Within ML-r2SCAN, K4Mg10CuNb15O50 in P2/m is found to have a G-modulus of 46.0 GPa.

Within ML-r2SCAN, HfZr6Se8 in Fm-3m, No. 225 is found to have a G-modulus of 44.9 GPa.

Within ML-r²SCAN+U+rVV10, CuMgS4O10 in P-1 is found to have a G-modulus of 19.7 GPa.

BiGa3S4 in Cc, No. 9 was studied in ML-r²SCAN+rVV10, where its G-modulus equals 18.6 GPa.

Within ML-r2SCAN, WGaP3 in P-3m1 is found to have a G-modulus of 39.5 GPa.

Within ML-r²SCAN+U, BaVBr5·2H2O in Imma, No. 74 is found to have a G-modulus of 8.9 GPa.

Dy2RuCd2 in I4/m was studied in ML-r2SCAN, where its G-modulus equals 26.4 GPa.

Na5Cu3Ti4O12 in C2/m, No. 12 was studied in ML-r²SCAN+U, where its G-modulus equals 53 GPa.

BaAg2SnSe4 in P3_121, No. 152 was studied in ML-r²SCAN+rVV10, where its G-modulus equals 16.1 GPa.

Within ML-r²SCAN+rVV10, Ca2TeSnSe4 in I-42m is found to have a G-modulus of 14.7 GPa.

Within ML-r2SCAN, Mn12Rh4N in P1, No. 1 is found to have a G-modulus of 67 GPa.

Within ML-PBEsol, BaSr4MgOs2O12 in P2/m, No. 10 is found to have a G-modulus of 61 GPa.

Within ML-r2SCAN, Chevrel-phase ThMo6S8 is found to have a G-modulus of 57 GPa.

Y3MgCu3 in Cmcm, No. 63 was studied in ML-r2SCAN, where its G-modulus equals 18.8 GPa.

Al2InCu3C3Cl12O3 in P-1 was studied in ML-r2SCAN, where its G-modulus equals 4.09 GPa.

Within ML-r2SCAN, ordered MgZrAl0.5Ga1.5P4 in P-1, No. 2 is found to have a G-modulus of 43.7 GPa.

sodium amidoborane in Pbca, No. 61 was studied in ML-r²SCAN+rVV10, where its G-modulus equals 9.1 GPa.

Within ML-r²SCAN+D4, TlEr2Cu3S5 in Cmcm is found to have a G-modulus of 35.3 GPa.

Na3Ca5BiSb3 in P21/m was studied in ML-r2SCAN, where its G-modulus equals 19.7 GPa.

Within ML-PBEsol, Ti2ReFe in Pnma, No. 62 is found to have a G-modulus of 85 GPa.

Within ML-r2SCAN, NaCuRhF6 in P2_1/m, No. 11 is found to have a G-modulus of 22.8 GPa.

Within ML-r2SCAN, ScSmH4 in P4/nmm, No. 129 is found to have a G-modulus of 59 GPa.

Ag2In3 in Cmmm, No. 65 was studied in ML-r²SCAN+rVV10, where its G-modulus equals 17.0 GPa.

Within ML-r2SCAN, Ga3Sn4 in C2/m is found to have a G-modulus of 19.1 GPa.

TiIrO4 in I4_1md, No. 109 was studied in ML-r2SCAN, where its G-modulus equals 98 GPa.

Within ML-r2SCAN, Y8IrAu2 in C2/m, No. 12 is found to have a G-modulus of 27.8 GPa.

Within ML-r²SCAN+rVV10, C13H19NO3 in P-1, No. 2 is found to have a G-modulus of 5.7 GPa.

Within ML-r2SCAN, Co6CIr2 in C2/m, No. 12 is found to have a G-modulus of 99 GPa.

YIr(CN)4 in I4/m was studied in ML-r²SCAN+rVV10, where its G-modulus equals 15.0 GPa.

Within ML-r²SCAN+U+rVV10, Ca2CrZrO6 in P2_1/c, No. 14 is found to have a G-modulus of 100 GPa.

K2Nd2HfSc2V8O29 in P-1, No. 2 was studied in ML-r2SCAN, where its G-modulus equals 29.5 GPa.

Within ML-r2SCAN, Li4Lu2HfCr9Rh38 in P3m1, No. 156 is found to have a G-modulus of 103 GPa.